Surrogate-model predictions (not simulated directly)

ML-r²SCAN+rVV10 run on interface between Sn(100) and Mo5Si3(101) (remark: this method failed a lab check) finished: ideal work of separation (W_sep) = 2.35 J/m^2
ML-r²SCAN+rVV10 run on interface between Ag(111) and PbWO4(101) (remark: this method failed a lab check) finished: ideal work of separation (W_sep) = 0.51 J/m^2
ML-r²SCAN+rVV10 run on interface between Li(110) and Ni2B(112) (remark: this method failed a lab check) finished: ideal work of separation (W_sep) = 2.63 J/m^2
ML-r²SCAN+rVV10 run on interface between Ca(111) and corundum-structured Al2O3(0001) (remark: this method failed a lab check) finished: ideal work of separation (W_sep) = 1.61 J/m^2
ML-r²SCAN+rVV10 run on interface between Pt3Sn(111) and MgO(001) (remark: this method failed a lab check) finished: ideal work of separation (W_sep) = 0.86 J/m^2
ML-r²SCAN+rVV10 run on interface between Rh(111) and Mo2N(001) (remark: this method failed a lab check) finished: ideal work of separation (W_sep) = 4.17 J/m^2
ML-r²SCAN+rVV10 run on interface between CuZn(110) and SrF2(111) (remark: this method failed a lab check) finished: ideal work of separation (W_sep) = 0.40 J/m^2
ML-r²SCAN+rVV10 run on interface between Re(0001) and TiSi-ended Ti5Si3(0001) (remark: this method failed a lab check) finished: ideal work of separation (W_sep) = 4.40 J/m^2